Provenance: each value below was estimated by a machine-learned model emulating the named method, and none was calculated or measured. Some random noise has been added.

According to estimated HSE, the complex binding energy for neutral pair from neutral constituents (isolated defects minus complex) for Se_O–Be_Ti in tetragonal SrTiO₃ (I4/mcm, No. 140) equals 1.4 eV.
Estimated pair binding energy for neutral defects (energy cost of separating the pair) for the Ru$_{\mathrm{i}}$–Ru$_{\mathrm{i}}$ pair in rhombohedral LaAlO$_{3}$ (estimated HSE): about 1.0 eV.
The short answer is that the estimated HSE E_bind for neutral defects (energy cost of separating the pair) for the Bi-Mn pair (Bi_N–Mn_Ga) in wurtzite GaN is about 1.9 eV.
The estimated HSE value of the Eb (> 0 is attractive) for neutral defects for Sc(Si)–N(C) in 4H-carborundum is 3.36 eV.
Evaluating the neutral-interstitial binding energy for sulfur at an interstitial site attached to a vacancy with two In on neighbouring lattice sites in silicon-I with estimated HSE gives about 4.96 eV.
Checked the estimated HSE binding energy (positive if they attract) (between neutral defects) for the S-Cr pair (S$_{\mathrm{Si}}$–Cr$_{\mathrm{Si}}$) in diamond cubic silicon (Fd$\bar{3}$m) and got 2.4 eV.
For nitrogen at an interstitial site at the interface that Ge(100) forms with ErGa3 (remark: an idealized interface), the estimated r²SCAN best-site segregation energy is -2.83 eV.
Modelling the sodium interstitial bound to a vacancy decorated with one Ga on adjacent substitutional sites in diamond cubic Si (Fd-3m, cubic) with estimated HSE, one finds that the interstitial trapping energy (energy before capture minus energy after, neutral charge states throughout) is about 2.4 eV.
The value we adopt for the estimated r²SCAN segregation energy (final minus initial energy as the dopant leaves the semiconductor interior for the best interface site) of interstitial chromium at the SiGe(100) face beneath a layer of ScTaO4 (remark: an idealized interface; a learned potential made the glass) is -2.0 eV.
